{"compound": "amorphous Fe57La28Zr15 oxide", "method": "ML-r2SCAN+rVV10", "remark": "a learned potential made the glass", "volumetric mass density [g/cm^3]": 5.66}
{"compound": "amorphous Sn71In29 oxide", "method": "ML-r2SCAN+rVV10", "remark": "a learned potential made the glass", "volumetric mass density [g/cm^3]": 6.68}